Estimated by a model fitted to DFT

Within estimated r2SCAN, Niᵢ migration in zirconia [P2₁/c] (monoclinic, q=+1) is found to have a migration barrier of 2.49 eV. A Sc substitutional on Ga neighboring a Br substitutional on N in wurtzite gallium nitride [P6₃mc] was studied in estimated HSE06 (remark: shallow levels aren't counted), where its (2+/0) defect level above the top of the valence band equals 2.88 eV. A Cl substitutional on O neighboring an Ag substitutional on Si in hafnium silicate [I4₁/amd] was studied in estimated HSE06 (remark: shallow levels aren't counted), where its (3+/2+) defect level above the top of the valence band equals 0.39 eV. Interstitial Cu next to interstitial Mn in CaF2 [Fm-3m] was studied in ML-predicted HSE06 (remark: shallow levels aren't counted), where its (3+/2+) defect level above the top of the valence band equals 3.83 eV. Within estimated HSE06, a Se substitutional on O neighboring a Lu substitutional on Hf in m-hafnium oxide is found to have a binding energy Eb for neutral defects (energy released on pairing) of 1.61 eV. Within surrogate HSE06, Taᵢ migration in silicon nitride [P6₃/m] (β-phase, q=+1) is found to have a migration barrier of 1 eV. Within surrogate HSE06, migration of the Na_C–V_C pair in silicon carbide [P6₃mc] (4H, q=+1) is found to have a migration barrier of 4.41 eV. Within surrogate HSE06, a S substitutional on O neighboring a Re substitutional on Ti in rutile titanium dioxide is found to have a binding energy Eb for (Re_Ti–S_O)••••• from Re_Ti••• + S_O•• (energy released on pairing) of -0.16 eV.